Approximate values from a learned model for materials that may not exist (not first-principles results)

ML-r²SCAN with HSE06 band edges run on CdCu2Se3SiTe (Cm, no. 8), N_{Se} center (remark: further charges may be stable) finished: transition level ε(0/-) measured from the VBM = 0.12 eV
ML-HSE06 run on C8H12O2 (P-1), (2-10) surface, from the bulk band edges finished: IP = 6.40 eV
ML-r²SCAN run on GeIn2MgO6 (R3, no. 146), (11-23) surface finished: E_surf = 1.45 J/m²
ML-r²SCAN run on HfLi2MoO6 (Pc, no. 7) finished: predicted energy gap = 2.72 eV
an ML model of a dielectric-dependent hybrid + spin-orbit coupling run on LaBiO3/CaSnO3, strained to LaGaO3 (001) (remark: this method failed a lab check) finished: conduction band offset ΔE_c (positive if lower in LaBiO3) = 0.03 eV
ML-r²SCAN with HSE06 band edges run on Rh on O-terminated diamond(110) (remark: this method failed a lab check) finished: n-type SBH = 3.32 eV
an ML model of the study of a defect (r²SCAN, against HSE06's band edges, with one trapped carrier's self-interaction removed) run on CsLaTe3Zn (Cmcm, no. 63), Sn_{Zn} center (remark: further charges may be stable) finished: energy of formation of the defect with the Fermi energy at the gap centre, in the growth limit that favours it = 0.67 eV
ML-r²SCAN+rVV10 run on amorphous Ga29In19Te52 (remark: a learned potential made the glass) finished: Young's modulus = 33.4 GPa
ML-r²SCAN run on Ca3Fe3N5 (P-1, no. 2) (remark: without LO-TO splitting) finished: highest Γ-point phonon frequency = 735 cm⁻¹
ML-r²SCAN+rVV10 run on Al2MgP4Si (I-42m, no. 121), (211) surface, from the bulk band edges finished: IP = 5.86 eV
ML-r²SCAN run on MgZn4Te5 (I-4m2) finished: elastic shear modulus = 21.8 GPa
ML-r²SCAN+rVV10 run on amorphous Te50Sb26S24 (remark: a learned potential made the glass) finished: dens. = 5.23 g/cm^3
ML-r²SCAN with HSE06 band edges run on interface between YTe and β-Ga2O3 (001) (remark: this method failed a lab check) finished: n-type SBH = -0.07 eV
ML-r²SCAN run on CsF6GeTl (P312, no. 149) finished: incompressibility = 22.2 GPa
an ML model of a dielectric-dependent hybrid + spin-orbit coupling run on SrZr0.25Hf0.75O3/BiAl0.25Y0.75O3 on BaSnO3(001) (remark: this method failed a lab check) finished: valence band offset ΔE_v (positive if lower in BiAl0.25Y0.75O3) = -1.30 eV
ML-r²SCAN run on interface between VSi2 and AlN (10-10) finished: interfacial energy per unit area (γ_int) = 2.69 J/m²
ML-r²SCAN run on H6LaNaRu (F-43m, no. 216), (110) surface finished: E_surf = 0.78 J/m²
ML-r²SCAN with HSE06 band edges run on LiO2Y (R-3m, no. 166), O_{i} center (remark: further charges may be stable) finished: transition level ε(0/-) measured from the VBM = 2.75 eV
ML-r²SCAN run on CaK2Sr (Amm2, no. 38) finished: ħω_p = 2.94 eV
ML-r²SCAN run on Y-doped Al at 700 K finished: GB segregation free energy = -0.92 eV
ML-r²SCAN run on Mo2O3 (C2/m, no. 12), (10-1) surface finished: workfunction = 4.00 eV
ML-r²SCAN run on CaPd3Te4 (P-3m1, no. 164) finished: ΔH_f = -0.64 eV atom⁻¹
ML-r²SCAN with HSE06 band edges run on WIr on H-terminated diamond(001) (remark: this method failed a lab check) finished: n-type SBH = 4.83 eV
ML-r²SCAN+rVV10 run on ZnInAsTe (R3m), temperature: 300 finished: r2SCAN-BTE orientationally averaged lattice thermal conductivity at 300 K in the isotopically pure limit = 12.7 W/m·K